Estimates from a network trained on simulations for known or invented materials

Within ML-r2SCAN+rVV10 with HSE06 band edges, NiMnSb(111) [F-43m] deposited on BaHfN2(001) [P4/nmm] (remark: this method failed a lab check) is found to have an n-type barrier height of 0.58 eV.
Pd(100) [Fm-3m] deposited on Ag3PO4(100) [P-43n] was studied in ML-r2SCAN+rVV10 with HSE06 band edges (remark: this method failed a lab check), where its n-type barrier height equals 0.52 eV.
PrPt2(100) [Fd-3m] deposited on Pr2O2Te(102) [I4/mmm] was studied in ML-r2SCAN+rVV10 with HSE06 band edges (remark: this method failed a lab check; 4f levels left out), where its n-type barrier height equals 1.05 eV.
Within ML-r2SCAN+rVV10 with HSE06 band edges, Hf(10-10) [P6_3/mmc] deposited on K3As(0001) [P6_3/mmc], lattice match 2 (remark: this method failed a lab check) is found to have an n-type barrier height of -0.30 eV.
Within ML-r2SCAN+rVV10 with HSE06 band edges, Pt2Si(101) [I4/mmm] deposited on KAs(001) [P2_12_12_1] (remark: this method failed a lab check) is found to have an n-type barrier height of 0.91 eV.
ZrSi2(021) [Cmcm] deposited on AlInN2(010) [Pmc2_1] [wurtzite (10-10)] was studied in ML-r2SCAN+rVV10 with HSE06 band edges (remark: this method failed a lab check), where its n-type barrier height equals 0.32 eV.
Within ML-r2SCAN+rVV10 with HSE06 band edges, Fm-3m YSb(100) on Cmc21 K2S3(010), fit 3 (remark: this method failed a lab check) is found to have an n-type barrier height of 0.60 eV.
Within ML-r2SCAN+rVV10 with HSE06 band edges, AlB2(10-12) [P6/mmm] deposited on MgF2(101) [P4_2/mnm], lattice match 2 (remark: this method failed a lab check) is found to have an n-type barrier height of 2.79 eV.
Within ML-r2SCAN+rVV10 with HSE06 band edges, MoP2(010) [Cmc2_1] deposited on Si3Ge(110) [P-4m2] [diamond structure (100)] (remark: this method failed a lab check) is found to have an n-type barrier height of 0.40 eV.
Within ML-r2SCAN+rVV10 with HSE06 band edges, Fe(110) [Im-3m] deposited on ErNiSb(110) [F-43m] (remark: this method failed a lab check; 4f levels left out) is found to have an n-type barrier height of 0.11 eV.
Pd3Sn(111) [Pm-3m] deposited on GeSe(100) [Pnma] was studied in ML-r2SCAN+rVV10 with HSE06 band edges (remark: this method failed a lab check), where its n-type barrier height equals 0.61 eV.
ScS(100) [Fm-3m] deposited on InAs(110) [F-43m] was studied in ML-r2SCAN+rVV10 with HSE06 band edges (remark: this method failed a lab check), where its n-type barrier height equals -0.35 eV.
Within ML-r2SCAN+rVV10 with HSE06 band edges, LaZn(110) [Pm-3m] deposited on AgCuS(100) [Cmcm] (remark: this method failed a lab check) is found to have an n-type barrier height of 0.33 eV.
I-42m V3S(101) on P21/c CaTiSiO5(100) was studied in ML-r2SCAN+rVV10 with HSE06 band edges (remark: this method failed a lab check), where its n-type barrier height equals 0.43 eV.
Within ML-r2SCAN+rVV10 with HSE06 band edges, NbB2(11-20) [P6/mmm] deposited on Cu3PSe4(110) [Pmn2_1] (remark: this method failed a lab check) is found to have an n-type barrier height of 0.62 eV.
Within ML-r2SCAN+rVV10 with HSE06 band edges, SrGa4(103) [I4/mmm] deposited on SrHfO3(001) [Pnma] (remark: this method failed a lab check) is found to have an n-type barrier height of 1.63 eV.